Surrogate-model predictions

rutile IrO2(101) grown on cubic Cu3Au(111) by estimated r2SCAN+rVV10 -> separation work 2.23 J/m^2